IIRC the ML-estimated Debye temperature of CdCu3N [Pm-3m] is around 254 K.
Cu₀.₃₃O₀.₆₇ — ML-estimated Debye temperature: 483 kelvins